Task: estimate the ML-DFT (r2SCAN) result for the (21-34) surface of Rb4MnSnSbAu in R-3 (from the bulk band edges).
Answer: ionization potential (IP) 2.23 eV

Q: What does ML-r2SCAN+rVV10 give for Cs6ZrTi2Sb6(1 3 0) in Ibam (from the bulk band edges)?
A: The ionization potential (IP) is 2.46 eV.

Q: What does ML-r2SCAN+rVV10 give for CsRbZrTe3(1 0 1) in Pbcm (from the bulk band edges)?
A: The ionization potential (IP) is 3.92 eV.

Q: What does ML-hybrid DFT (HSE06) give for Ag2NiTa2S6(1 1 -1) in C2/m (from the bulk band edges)?
A: The ionization potential (IP) is 5.94 eV.